Surrogate-model predictions

Within ML-estimated r2SCAN+rVV10, I4/mmm Pt2Si(100) on R-3m KLaO2(0001) (remark: this method failed a lab check: work of separation) is found to have a work of separation per unit area of 0.5 J/m^2.
P21212 Pd7Se4(010) on P6/mmm ScB2(11-20) was studied in ML-estimated r2SCAN+rVV10, where its work of separation per unit area equals 4 J/m^2.
hexagonal Pt2Ge(10-11) with a tetragonal TaMoN(001) overlayer was studied in ML-estimated r2SCAN+rVV10, where its work of separation per unit area equals 2.1 J/m^2.
tetragonal CuInS2(110) with a cubic NbRh3(100) overlayer was studied in ML-estimated r2SCAN+rVV10 (remark: this method failed a lab check: work of separation), where its work of separation per unit area equals 2.4 J/m^2.
Within ML-estimated r2SCAN+rVV10, cubic TiNiSn(110) with a cubic YNi2(110) overlayer (remark: this method failed a lab check: work of separation) is found to have a work of separation per unit area of 3.4 J/m^2.
orthorhombic InBr(010) with a cubic YIr2(111) overlayer was studied in ML-estimated r2SCAN+rVV10 (remark: this method failed a lab check: work of separation), where its work of separation per unit area equals 2.1 J/m^2.
Within ML-estimated r2SCAN+rVV10, orthorhombic PtGeSe(010) with a cubic LiGa(110) overlayer (remark: this method failed a lab check: work of separation) is found to have a work of separation per unit area of 1.2 J/m^2.
Within ML-estimated r2SCAN+rVV10, orthorhombic Pt2Ge3(100) with an orthorhombic AuSn4(110) overlayer is found to have a work of separation per unit area of 2.2 J/m^2.